Estimates, from a fitted model

# ML-estimated fundamental band gap [eV]; ML-estimated formation energy [eV/atom]; ML-estimated thermal conductivity [W/(m K)]; ML-estimated bulk modulus [GPa]; ML-estimated atomic volume [Å^3]
Cs2Ag0.85Li0.15YBr6: 4.42 -1.93 0.35 19.5 35
ZnAg2GeSe4: 1.61 -0.39 0.59 51 24
lithium gallium aluminum oxide LiGa0.95Al0.05O2: 5.60 -2.38 11 91 10.8
Na6Sn1.92Pd0.08O7 (C2/c): 2.99 -1.85 4.0 66 13.3
Sr2SnSe2S1.92Te0.08 (P21/m): 2.04 -1.56 0.9 36.1 28
AgNaHgTeSe4: 1.42 -0.33 0.43 27.5 27
Rb3AlB2N4: 3.35 -0.93 2.2 49.0 17.5
Ag6VS5Br: 1.29 -0.35 0.27 46.0 21
MnSe0.9S0.1 (P63mc): 3.00 -0.84 2.5 51 24
Bi2S2.31Te0.69 (R-3m): 0.39 -0.28 0.9 40.6 28
In0.03TePb0.97: 0.34 -0.36 1.8 40.4 33
yttrium scandium telluride Y0.5Sc1.5Te3: 0.46 -1.45 1.2 44.1 29
InP0.6Sb0.4: 0.60 -0.25 6.9 60 29
Ba3Er2(SbS4)4: 2.09 -1.18 0.74 32.0 26
magnesium cadmium telluride Mg0.04Cd0.96Te: 1.60 -0.53 3.0 41.2 33
europium samarium cobalt oxide EuSmCoO3: 1.09 -2.85 2.3 112 14.2
Y0.8Dy2.2Al0.5SiSe7: 1.86 -1.61 0.73 62 24
Cs4Ni3Bi2S8: 1.13 -0.82 0.77 21.3 29
Rb0.8Na0.2PrS2: 3.44 -2.07 1.6 41.2 29
Ba2Ni(HSeO3)2(SeO3)2: 3.96 -1.56 1.5 40.8 14.6
Rb4Sn(PbI4)3: 1.53 -1.01 0.26 13.2 44
antimony(III) hydride: 4.22 0.28 5.5 6.5 17.6
cadmium barium sulfide Cd0.4Ba0.6S3: 2.57 -0.95 1.0 32.9 25
FeSm4Sb2Se10: 0.68 -1.35 0.67 58 24
cerium silver selenide CeAgSe2: 1.45 -1.46 1.0 59 25
SbAgS1.2Se0.8: 1.48 -0.24 0.33 32.0 24
HgTeO4: 2.53 -0.90 4.0 113 13.2
Si0.91V0.09S2: 2.36 -0.82 3.6 20.5 24
TeP: 1.15 0.02 2.8 25.8 26
FAsTeSe2: 1.52 -0.50 0.8 22.5 25
CuInSe0.49S1.51: 1.37 -0.59 3.6 64 22
MnS0.03Se1.97O6: 2.79 -1.21 2.2 37.8 13.8